crystal	symmetry	functional	formation energy [eV/atom]
BaGa$_{2}$O(PO$_{4}$)$_{2}$	C2	ML-r2SCAN+U	-2.61
CaNiAgGe	P4/nmm	ML-r²SCAN	-0.38